{"compound": "a-Al–W–O (23.3 at.% Al, 10.5 at.% W and 66.3 at.% O)", "method": "ML-r2SCAN", "remark": "a learned potential made the glass", "static dielectric constant": 8.7}
{"compound": "a-GeTeS (atomic ratio Ge:Te:S = 16:70:14)", "method": "ML-r2SCAN", "remark": "a learned potential made the glass", "static dielectric constant": 25.6}
{"compound": "a-Ti–Si–Ge–La–O (15.3 at.% Ti, 11.2 at.% Si, 4.1 at.% Ge, 3.4 at.% La and 66.1 at.% O)", "method": "ML-r2SCAN", "remark": "a learned potential made the glass", "static dielectric constant": 12.9}
{"compound": "a-In–Sn–Zr–O (20.2 at.% In, 11.4 at.% Sn, 5.1 at.% Zr and 63.3 at.% O)", "method": "ML-r2SCAN", "remark": "a learned potential made the glass", "static dielectric constant": 16.7}
{"compound": "a-TaGaTeSe (atomic ratio Ta:Ga:Te:Se = 54:13:19:14)", "method": "ML-r2SCAN", "remark": "a learned potential made the glass", "static dielectric constant": 18.9}
{"compound": "a-SiBN:H (16 at.% Si, 28 at.% B, 34 at.% N and 22 at.% H, density 2.708 g/cm³)", "method": "ML-r2SCAN", "remark": "a learned potential made the glass", "static dielectric constant": 9.2}
{"compound": "amorphous Ti51Sr38Ta11 oxide", "method": "ML-r2SCAN", "remark": "a learned potential made the glass", "static dielectric constant": 18.4}
{"compound": "a-GeSeS (atomic ratio Ge:Se:S = 7:22:71)", "method": "ML-r2SCAN", "remark": "a learned potential made the glass", "static dielectric constant": 5.29}
{"compound": "a-Mg–Y–O–N (38.6 at.% Mg, 9.6 at.% Y, 49.2 at.% O and 2.6 at.% N)", "method": "ML-r2SCAN", "remark": "a learned potential made the glass", "static dielectric constant": 12.5}
{"compound": "a-Hf–Si–O–N (28.4 at.% Hf, 8.5 at.% Si, 41.6 at.% O and 21.5 at.% N)", "method": "ML-r2SCAN", "remark": "a learned potential made the glass", "static dielectric constant": 18.4}
{"compound": "a-GaSiN (atomic ratio Ga:Si:N = 41:14:45, density 1.929 g/cm³)", "method": "ML-r2SCAN", "remark": "a learned potential made the glass", "static dielectric constant": 9.0}
{"compound": "a-Ba–Si–O (40.2 at.% Ba, 6.5 at.% Si and 53.3 at.% O)", "method": "ML-r2SCAN", "remark": "a learned potential made the glass", "static dielectric constant": 16.9}
{"compound": "a-GeSiTeSe (atomic ratio Ge:Si:Te:Se = 45:17:21:17)", "method": "ML-r2SCAN", "remark": "a learned potential made the glass", "static dielectric constant": 18.4}
{"compound": "amorphous S88P12 oxide", "method": "ML-r2SCAN", "remark": "a learned potential made the glass", "static dielectric constant": 5.98}
{"compound": "a-Sr–Si–B–O (19.9 at.% Sr, 16.7 at.% Si, 4.1 at.% B and 59.3 at.% O)", "method": "ML-r2SCAN", "remark": "a learned potential made the glass", "static dielectric constant": 9.0}
{"compound": "a-Sr–Zn–Ga–O (21.6 at.% Sr, 13.1 at.% Zn, 12.2 at.% Ga and 53.1 at.% O)", "method": "ML-r2SCAN", "remark": "a learned potential made the glass", "static dielectric constant": 12.6}
{"compound": "a-W–Bi–B–O–N (18.9 at.% W, 9.4 at.% Bi, 8 at.% B, 25.5 at.% O and 38.2 at.% N)", "method": "ML-r2SCAN", "remark": "a learned potential made the glass", "static dielectric constant": 19.3}
{"compound": "amorphous C47Ta42Si11 oxynitride with 47% N", "method": "ML-r2SCAN", "remark": "a learned potential made the glass", "static dielectric constant": 15.1}
{"compound": "amorphous Si65Al26La9 oxynitride with 38% N", "method": "ML-r2SCAN", "remark": "a learned potential made the glass", "static dielectric constant": 8.9}
{"compound": "a-Si–Hf–Zr–O (17.3 at.% Si, 12 at.% Hf, 4 at.% Zr and 66.7 at.% O)", "method": "ML-r2SCAN", "remark": "a learned potential made the glass", "static dielectric constant": 9.1}
{"compound": "amorphous Bi58Al25Fe17 oxynitride with 14% N", "method": "ML-r2SCAN", "remark": "a learned potential made the glass", "static dielectric constant": 20.4}
{"compound": "a-Zr–Hf–Ba–O (22.5 at.% Zr, 9.2 at.% Hf, 2.4 at.% Ba and 65.9 at.% O)", "method": "ML-r2SCAN", "remark": "a learned potential made the glass", "static dielectric constant": 21.4}
{"compound": "amorphous Ni43Bi39P18 oxide", "method": "ML-r2SCAN", "remark": "a learned potential made the glass", "static dielectric constant": 17.1}
{"compound": "a-Hf–Si–Al–O (23.5 at.% Hf, 5.8 at.% Si, 4.8 at.% Al and 65.9 at.% O)", "method": "ML-r2SCAN", "remark": "a learned potential made the glass", "static dielectric constant": 14.3}
{"compound": "a-B–Si–Ge–O–N (18.6 at.% B, 14.8 at.% Si, 4.6 at.% Ge, 52.7 at.% O and 9.3 at.% N)", "method": "ML-r2SCAN", "remark": "a learned potential made the glass", "static dielectric constant": 4.27}
{"compound": "amorphous Ge29Zn9Se62", "method": "ML-r2SCAN", "remark": "a learned potential made the glass", "static dielectric constant": 10.1}
{"compound": "a-AlSeS (atomic ratio Al:Se:S = 15:23:62)", "method": "ML-r2SCAN", "remark": "a learned potential made the glass", "static dielectric constant": 6.57}
{"compound": "a-Zn–Ga–Sn–O (23.2 at.% Zn, 16.7 at.% Ga, 3.9 at.% Sn and 56.1 at.% O)", "method": "ML-r2SCAN", "remark": "a learned potential made the glass", "static dielectric constant": 12.6}
{"compound": "amorphous Ni90Mg10 oxide", "method": "ML-r2SCAN", "remark": "a learned potential made the glass", "static dielectric constant": 12.2}
{"compound": "a-Zr–La–O (27.9 at.% Zr, 6.5 at.% La and 65.6 at.% O)", "method": "ML-r2SCAN", "remark": "a learned potential made the glass", "static dielectric constant": 24.4}
{"compound": "amorphous Cr88Si12 oxide", "method": "ML-r2SCAN", "remark": "a learned potential made the glass", "static dielectric constant": 9.9}
{"compound": "a-Sr–Al–P–O (39.2 at.% Sr, 6.6 at.% Al, 1.4 at.% P and 52.7 at.% O)", "method": "ML-r2SCAN", "remark": "a learned potential made the glass", "static dielectric constant": 13.1}